# Surrogate-model predictions for possibly hypothetical materials (not calculations)

We ran ML-GW (G0W0 from r2SCAN) on cubic Y6Mg5Sc4O20 [Fd-3m, No. 227] and found that its estimated band gap is 6.16 eV.